Estimated by a model fitted to DFT

β-Si3N4, complex of an interstitial K atom and Si substituting for N at nearest-neighbour separation by ML-HSE06 (remark: shallow levels aren't counted) -> transition level above valence band (+2/0) 2.49 eV
zircon, ZrSiO4, Fe_i interstitial beside Ca at a Zr site by estimated HSE06 (remark: shallow levels aren't counted) -> transition level above valence band (+2/+1) 0.17 eV